ML-r²SCAN+rVV10 gives monolayer PdSe2 on Mo(111) a Wad (unrelaxed) of 5.21 J m⁻².

ML-DFT (r2SCAN) gives Cr2Ca3Sr3F16 (Cm, No. 8) an electron band mass of 16.1 m_0.

ML-r²SCAN with HSE06 band edges predicts that N on O's site in In2Si2O7 (C2/m) (in the growth that favours it most) (remark: further charges may be stable) has a formation energy with the Fermi level at midgap of 2.60 eV.

ML-DFT (r2SCAN) gives the (201) face of SnTiO4 (Pban, No. 50) a surface energy γ of 1.25 J m⁻².

ML-DFT (r2SCAN) gives Zn5MgPd2 (Amm2, No. 38) a modulus of elasticity in shear of 36.6 GPa.

ML-DFT (r2SCAN) predicts that C2H6N10 (P-1, No. 2) has a predicted Eg of 4.33 eV.

ML-r²SCAN with hybrid band edges gives a-Sr0.9Zr0.1O1.1 on a GaN substrate (remark: a learned potential made the glass; this method failed a lab check) a conduction-edge offset (barrier for electrons) of 1.19 eV.

ML-hybrid DFT (HSE06) gives substitutional Li on the Mg site in MgSeO4·H2O (C2/c, No. 15) (remark: further charges may be stable) an acceptor ionization energy (0/-) of 1.03 eV.

ML-DFT (r2SCAN) gives Al6Ti3Li3C5N5 (P21/m, No. 11) a mean linear CTE at 300 K of 7.7 ppm/°C.

ML-r²SCAN+rVV10 predicts that TaAs(101) (I41md)/FeNi3(110) (Pm-3m) (remark: this method failed a lab check) has a work of separation W_sep of 3.61 J m⁻².

ML-DFT (r2SCAN) gives Au3Pt2Pd15TcCu18 (R3, No. 146) an incompressibility of 178 GPa.

ML-DFT (r2SCAN) gives Sn2Ir3Sc2 (R3m, No. 160) a predicted Eg of 0.00 eV.

ML-HSE06+SOC predicts that In0.5625Ga0.4375As/AlP0.375Sb0.625 on In0.8125Al0.1875P(110) (remark: this method failed a lab check) has a VBM of the first layer relative to the second layer of 0.00 eV.

ML-r²SCAN+rVV10 gives Pb0.67Al0.33O0.749N0.277 glass (remark: a learned potential made the glass) a Young's modulus of elasticity of 50.2 GPa.

ML-r²SCAN+rVV10 predicts that the (11-20) surface of Mg3ZnSe4 (P63mc) has a surface energy γ of 0.56 J m⁻².

ML-DFT (r2SCAN) gives Ga and Au on each other's sites in Y3Au2Ga7 (P2/m) (charge: 0) a formation energy of a pair of neighbouring anti-site defects of 0.07 eV.